ML-r²SCAN predicts that trigonal Ti3TeSn2 in P-3m1, #164 has a θ_Debye of 322 K.